Surrogate-model predictions

monoclinic HfO2, Na_i defect adjacent to the S_O substitutional defect by ML-predicted HSE06 => association energy for S_O(+4) + Na_i(+1) → S_O–Na_i(+5) -0.58 eV